Formula & Space group & Theory & Predicted minimum direct energy gap [eV] \\
\hline
rhombohedral CsOPTh & R-3m & ML-r²SCAN & 1.77 \\